Learned estimates of DFT results for possibly hypothetical materials (not first-principles results):

Sc₂Ni₇ (#194) was studied in ML-r2SCAN, where its reflectance (450 nm) equals 58.1 %. Within ML-r2SCAN, SrAg₂In (#194) is found to have a reflectance (450 nm) of 47.4 %.